Surrogate-model predictions

film of cubic ytterbium (110) on cubic NdPt2 (110); ML-predicted r2SCAN+rVV10; interface separation energy 2.82 J/m^2
cerium (001) bonded to lithium gallate (010) (β-NaFeO2 structure); ML-predicted r2SCAN+rVV10 (remark: this method failed a lab check: a work of adhesion's change between two substrates); work of interfacial separation per unit area 2.36 J/m^2
film of cubic palladium (111) on hexagonal Ta2AlC (0001); ML-predicted r2SCAN+rVV10; interface separation energy 5.63 J/m^2
film of monoclinic hafnium tritelluride (001) on orthorhombic Y4C5 (010); ML-predicted r2SCAN+rVV10; interface separation energy 1.58 J/m^2